ML-r2SCAN+rVV10 predicts that amorphous Ge–Te–B–O (22.9 at.% Ge, 9.1 at.% Te, 1.7 at.% B and 66.4 at.% O) (remark: a learned potential made the glass) has a ΔE_f of -1.57 eV atom⁻¹.